Estimated by a model fitted to DFT

compound	symmetry	system	method	remark	result
zinc-blende aluminum arsenide	-	complex of Sr at the Al position and an As vacancy defect (Sr(Al)–Vac(As))	ML-predicted HSE06	shallow levels aren't counted	ε(-/2-) − E_v 1.78 eV
monoclinic hafnium oxide	P21/c	complex of an O vacancy defect and the Co interstitial (Vac(O)–Co(i))	ML-predicted HSE06	shallow levels aren't counted	ε(2+/+) − E_v 3.42 eV
tetragonal SnO (tin monoxide)	P4/nmm	Hf interstitial migration, tetragonal, 2+ charge state	surrogate r2SCAN	-	migration barrier 1.24 eV
wurtzite zinc oxide	P63mc	complex of the Mn interstitial and the N interstitial (Mn(i)–N(i))	ML-predicted HSE06	shallow levels aren't counted	E_c − ε(2+/+) 1.02 eV
wurtzite AlN	P63mc	B on Al's site next to Te on N's site	estimated HSE06	shallow levels aren't counted	ε(2+/+) − E_v 0.75 eV
HfSiO4	I41/amd	Ge on Si's site next to a vacancy of Si	ML-estimated HSE06	shallow levels aren't counted	ε(+/0) − E_v 0.66 eV
alpha-gallium nitride	-	complex of the C interstitial and the F interstitial (C(i)–F(i))	ML-HSE06	-	association energy (positive means attraction) for (C(i)–F(i))^2+ formed from C(i)^2+ + F(i)^0 1.81 eV
rock-salt magnesium oxide	-	complex of La at the Mg position and Sr at the Mg position (La(Mg)–Sr(Mg))	ML-predicted HSE06	shallow levels aren't counted	ε(+/0) − E_v 6.42 eV
monoclinic zirconia	P21/c	complex of Mg at the Zr position and Zn at the Zr position (Mg(Zr)–Zn(Zr))	surrogate HSE06	shallow levels aren't counted	E_c − ε(2-/4-) 3.14 eV
2H-tungsten disulfide	P63/mmc	complex of Li at the W position and N at the S position (Li(W)–N(S))	ML-estimated HSE06	-	association energy (positive means attraction) for (Li(W)–N(S))^2- formed from Li(W)^- + N(S)^- -0.06 eV
hexagonal BN (boron nitride)	P63/mmc	K interstitial migration, hexagonal, 1+ charge state	surrogate r2SCAN	-	migration barrier 0.31 eV
sinoite (disilicon dinitride oxide)	-	complex of Be at the Si position and In at the Si position (Be(Si)–In(Si))	ML-predicted HSE06	shallow levels aren't counted	ε(2-/3-) − E_v 3.02 eV
c-silicon	-	complex of Co at a substitutional site and a Si self-interstitial (Co(Si)–Si(i))	estimated HSE06	-	association energy (positive means attraction) for neutral defects 2.07 eV
bixbyite indium oxide	-	complex of Al at the In position and Mo at the In position (Al(In)–Mo(In))	surrogate HSE06	shallow levels aren't counted	ε(2+/+) − E_v 2.43 eV
zinc-blende GaAs	F-43m	Se on As's site next to interstitial N	ML-estimated HSE06	-	association energy (positive means attraction) for (Se(As)–N(i))^+ formed from Se(As)^+ + N(i)^0 0.13 eV
bromellite (beryllium oxide)	-	complex of Ga at the O position and Zn at the Be position (Ga(O)–Zn(Be))	surrogate HSE06	shallow levels aren't counted	ε(2-/3-) − E_v 7.55 eV